Machine-learning estimates, not calculations

estimated r2SCAN+rVV10 gives tetragonal Y₂BiO₂ (001) deposited on cubic Rb₃AuO (100) (remark: this method failed a lab check: work of separation) a work of interfacial separation of 0.84 J/m2. estimated r2SCAN+rVV10 predicts that Fm-3m LiI(110) on R-3m RbLuSe2(10-14) has a work of interfacial separation of 0.45 J/m2. estimated r2SCAN+rVV10 predicts that P-6m2 TaN(10-10) on Fm-3m ZrN(100) has a work of interfacial separation of 2.2 J/m2. estimated r2SCAN+rVV10 gives Pnma Sr2Ge(001) on I-42d MgGeP2(110) a work of interfacial separation of 1.25 J/m2. estimated r2SCAN+rVV10 predicts that fcc Cu (110) deposited on trigonal CaI₂ (0001) (remark: this method failed a lab check: work of separation) has a work of interfacial separation of 0.37 J/m2. estimated r2SCAN+rVV10 gives Pm-3m ScPd3(111) on P21/m MoTe2(001) a work of interfacial separation of 1.45 J/m2. estimated r2SCAN+rVV10 gives C15 HfMo₂ (100) deposited on hexagonal Nb₄AlC₃ (0001) a work of interfacial separation of 4.47 J/m2. estimated r2SCAN+rVV10 gives P63/mmc Ti2GaN(0001) on I4/mmm RbAgO(101) (remark: this method failed a lab check: work of separation) a work of interfacial separation of 2.99 J/m2. estimated r2SCAN+rVV10 gives orthorhombic TiGe₂ (001) deposited on monoclinic ZnV₂O₆ (101̄) (remark: this method failed a lab check: work of separation) a work of interfacial separation of 1.48 J/m2. estimated r2SCAN+rVV10 gives Fm-3m YH2(111) on P4/mbm Hf3Si2(110) a work of interfacial separation of 2.39 J/m2. estimated r2SCAN+rVV10 predicts that the TaN-terminated Ta₂N (112̄1)/Rh (001) interface (remark: this method has passed no lab check, and failed one on pairs that react) has a work of separation (WoS) of 5.67 J/m2. estimated r2SCAN+rVV10 gives trigonal CaMg₂Sb₂ (0001) deposited on cubic InP (111)B a work of interfacial separation of 1.16 J/m2. estimated r2SCAN+rVV10 predicts that Pm-3m Ti3InN(111) on P63/mmc Re(0001) has a work of interfacial separation of 4.95 J/m2. estimated r2SCAN+rVV10 gives Fm-3m YP(100) on Pnma NiGe(101) a work of interfacial separation of 2.06 J/m2. estimated r2SCAN+rVV10 predicts that WC-type MoP (101̄0) deposited on hexagonal CdSe (112̄0) (remark: this method failed a lab check: work of separation) has a work of interfacial separation of 0.75 J/m2. estimated r2SCAN+rVV10 gives orthorhombic Pd₂B (101) deposited on trigonal GeO₂ (101̄0) (remark: this method failed a lab check: work of separation) a work of interfacial separation of 2.9 J/m2. estimated r2SCAN+rVV10 predicts that R-3m PtCoO2(0001) on R-3 SbI3(0001) (remark: this method failed a lab check: work of separation) has a work of interfacial separation of 1.77 J/m2. estimated r2SCAN+rVV10 predicts that hexagonal LaGa₂ (101̄1) deposited on hexagonal PbI₂ (0001) [4H polytype] (remark: this method failed a lab check: work of separation) has a work of interfacial separation of 0.36 J/m2. estimated r2SCAN+rVV10 gives P4/mbm Mo3B2(110) on Fm-3m PbSe(110) (remark: this method failed a lab check: work of separation) a work of interfacial separation of 2.24 J/m2. estimated r2SCAN+rVV10 gives tetragonal FePd (001) deposited on cubic YH₂ (111) a work of interfacial separation of 2.71 J/m2. estimated r2SCAN+rVV10 gives fcc Pb (100) deposited on C40 TaGe₂ (101̄0) a work of interfacial separation of 1.56 J/m2. estimated r2SCAN+rVV10 gives tetragonal TlInTe₂ (110) deposited on tetragonal NaMgAs (101) a work of interfacial separation of 0.51 J/m2. estimated r2SCAN+rVV10 predicts that trigonal IrGe₄ (0001) deposited on fcc Ag (111) has a work of interfacial separation of 1.84 J/m2. estimated r2SCAN+rVV10 predicts that rhombohedral PtTe (0001) deposited on tetragonal YB₄ (100) has a work of interfacial separation of 1.65 J/m2.